Approximate values from a learned model for known or invented materials:

[ML-r²SCAN] PtSi3P2 [P1]: conduction-band effective mass = 0.27 m_0
[ML-r²SCAN with HSE06 band edges] Ti3Cu4/AlN(0001) stack (remark: this method failed a lab check): electron injection barrier = 2.8 eV
[ML-DD-RSH-CAM] Cs3IO5 [Cmcm], O-site Ba (Ba_O) (remark: further charges may be stable): (+/0) thermodynamic transition level above the valence band edge = 4.1 eV
[an ML model of a dielectric-dependent hybrid + spin-orbit coupling] SrTi0.5Hf0.5O3/Ca0.5Ba0.5TiO3 heterojunction, (001) orientation, at the in-plane lattice constant of K0.5Na0.5Ta0.25Nb0.75O3 (remark: this method failed a lab check): valence-band edge of SrHf0.5Ti0.5O3 above that of Ba0.5Ca0.5TiO3 = -0.5 eV